Machine-learning estimates for materials that may not exist (not calculations):

Y2Nb3Ge4 [P21/c]
functional: ML-DFT-r2SCAN
formation energy: -0.79 eV per atom

PbTeO3 [P21/c]
functional: ML-DFT-HSE06
estimated band gap: 4.00 eV